a-Hf-Ge-O (cation ratio Hf:Ge = 60:40) | ML-r2SCAN+rVV10 (remark: a learned potential made the glass) | formation energy: -2.91 eV/atom
Co-Hf amorphous alloy (41 at.% Hf, balance Co) | ML-DFT-r2SCAN (remark: a learned potential made the glass) | formation energy: -0.16 eV/atom
a-S-As-P (45 at.% As and 6 at.% P, balance S) | ML-r2SCAN+rVV10 (remark: a learned potential made the glass) | formation energy: -0.04 eV/atom
a-Ga-Se-Zn (13 at.% Se and 12 at.% Zn, balance Ga) | ML-r2SCAN+rVV10 (remark: a learned potential made the glass) | formation energy: 0.00 eV/atom
a-Te-Ge-Ag (34 at.% Ge and 28 at.% Ag, balance Te) | ML-r2SCAN+rVV10 (remark: a learned potential made the glass) | formation energy: 0.06 eV/atom
a-Ti-Hf-Si-O (cation ratio Ti:Hf:Si = 39:38:23) | ML-r2SCAN+rVV10 (remark: a learned potential made the glass) | formation energy: -3.37 eV/atom
a-SiCaZnON (19.7 at.% Si, 18.7 at.% Ca, 8.4 at.% Zn, 26.6 at.% O and 26.6 at.% N) | ML-r2SCAN+rVV10 (remark: a learned potential made the glass) | formation energy: -2.02 eV/atom
a-Sb-Ge-Se-Te (33 at.% Ge, 23 at.% Se and 10 at.% Te, balance Sb) | ML-r2SCAN+rVV10 (remark: a learned potential made the glass) | formation energy: 0.02 eV/atom
amorphous Nb97B3 oxynitride with 43% N | ML-r2SCAN+rVV10 (remark: a learned potential made the glass) | formation energy: -2.08 eV/atom
Co-Ti-W amorphous alloy (25 at.% Ti and 3 at.% W, balance Co) | ML-DFT-r2SCAN (remark: a learned potential made the glass) | formation energy: -0.05 eV/atom
Zr-B-C-Mo amorphous alloy (16 at.% B, 9 at.% C and 3 at.% Mo, balance Zr) | ML-DFT-r2SCAN (remark: a learned potential made the glass) | formation energy: -0.18 eV/atom
a-Te-Si-Ga-As (26 at.% Si, 19 at.% Ga and 11 at.% As, balance Te) | ML-r2SCAN+rVV10 (remark: a learned potential made the glass) | formation energy: -0.07 eV/atom
amorphous aluminum silicon potassium oxide (Al0.44Si0.35K0.21O1.465) | ML-r2SCAN+rVV10 (remark: a learned potential made the glass) | formation energy: -3.01 eV/atom
amorphous yttrium barium lanthanum silicon oxide (Y0.42Ba0.27La0.16Si0.15O1.44) | ML-r2SCAN+rVV10 (remark: a learned potential made the glass) | formation energy: -3.53 eV/atom
Co-B-Y amorphous alloy (11 at.% B and 8 at.% Y, balance Co) | ML-DFT-r2SCAN (remark: a learned potential made the glass) | formation energy: 0.03 eV/atom
a-C-P (44 at.% P, balance C, density 2.539 g/cm³) | ML-r2SCAN+rVV10 (remark: a learned potential made the glass) | formation energy: 0.34 eV/atom
amorphous Hf55Sc33Zr12 oxide | ML-r2SCAN+rVV10 (remark: a learned potential made the glass) | formation energy: -3.76 eV/atom
amorphous C51La35Al14 oxynitride with 15% N | ML-r2SCAN+rVV10 (remark: a learned potential made the glass) | formation energy: -2.73 eV/atom
amorphous Sn80Te20 oxide | ML-r2SCAN+rVV10 (remark: a learned potential made the glass) | formation energy: -1.64 eV/atom
Co3Ta amorphous alloy | ML-DFT-r2SCAN (remark: a learned potential made the glass) | formation energy: 0.05 eV/atom
amorphous lanthanum yttrium titanium oxide (La0.61Y0.3Ti0.09O1.545) | ML-r2SCAN+rVV10 (remark: a learned potential made the glass) | formation energy: -3.71 eV/atom
W-Co-Sn amorphous alloy (21 at.% Co and 15 at.% Sn, balance W) | ML-DFT-r2SCAN (remark: a learned potential made the glass) | formation energy: 0.43 eV/atom
amorphous Ir45B49Ni6 | ML-DFT-r2SCAN (remark: a learned potential made the glass) | formation energy: -0.18 eV/atom
amorphous Si50P28N22 at 2.576 g/cm³ | ML-r2SCAN+rVV10 (remark: a learned potential made the glass) | formation energy: -0.27 eV/atom